# Neural-network predictions for materials that may not exist (not first-principles results)

ML-r2SCAN with HSE06 band edges gives Cr on In's site in Ra3In2UO9 (P-3m1) (remark: further charges may be stable) a (0/-) charge transition level above the VBM of 2.96 eV.

ML-DD-RSH-CAM predicts that Ru incorporated on the Cd sublattice in CdGaPS (R3m, no. 160) (remark: further charges may be stable) has a (0/-) charge transition level above the VBM of 2.14 eV.

ML-HSE06 predicts that interstitial H in Te (P3121) (remark: further charges may be stable) has a (0/-) charge transition level above the VBM of 0.51 eV.

ML-r2SCAN with HSE06 band edges predicts that Nb on Mn's site in Mn2MoF7 (C2) (remark: further charges may be stable) has a (0/-) charge transition level above the VBM of 3.95 eV.

ML-DD-RSH-CAM gives a vacancy on the S sublattice in Mg3Zr2Ag6GeSe6S6 (P-1, no. 2) (remark: further charges may be stable) a (0/-) charge transition level above the VBM of 1.69 eV.

ML-r2SCAN with HSE06 band edges predicts that Cu incorporated on the Al sublattice in AlVO4 (P-1, no. 2) (remark: further charges may be stable) has a (0/-) charge transition level above the VBM of 2.46 eV.

ML-r2SCAN with HSE06 band edges predicts that N incorporated on the O sublattice in Sr3InRhO6 (R-3c, no. 167) (remark: further charges may be stable) has a (0/-) charge transition level above the VBM of 1.78 eV.

ML-r2SCAN+rVV10 with HSE06 band edges gives a Sn-on-Cs antisite defect in CsRbSn2Sb2 (P3m1, no. 156) (remark: further charges may be stable) a (0/-) charge transition level above the VBM of 0.23 eV.

ML-DD-RSH-CAM predicts that Mg incorporated on the Ga sublattice in ordered In1.75Ga0.25O3 (C2/c, no. 15) (remark: further charges may be stable) has a (0/-) charge transition level above the VBM of 1.57 eV.

ML-HSE06 predicts that V on Cu's site in SrCu2SiSe4 (P21212) (remark: further charges may be stable) has a (0/-) charge transition level above the VBM of 1.84 eV.

ML-r2SCAN with HSE06 band edges predicts that a Hg-on-Rh antisite defect in HgRh2Se4 (Fd-3m, no. 227) (remark: further charges may be stable) has a (0/-) charge transition level above the VBM of 0.33 eV.

ML-DD-RSH-CAM gives a vacancy on the Se sublattice in MgZnSeS (R3m, no. 160) (remark: further charges may be stable) a (0/-) charge transition level above the VBM of 3.50 eV.